ML-r2SCAN+rVV10 predicts that Y5Ge3 (P6_3/mcm) has a modulus of elasticity in shear of 58 GPa.

ML-DFT (r2SCAN) predicts that PbPd(SeO3)2 (P4_2/m) has an electronic dielectric constant of 4.53.

ML-DFT (r2SCAN) predicts that the (110) facet of Be4GaAsSe4 (Cmc2_1) has a surface energy per unit area of 0.50 J/m^2.

ML-HSE06 + spin-orbit coupling predicts that AlAs0.6875Sb0.3125/Zn0.875Mg0.125Se on GaAs0.5P0.5(110) (remark: this method failed a lab check) has a valence band offset ΔEv (positive if lower in the second layer) of 1.30 eV.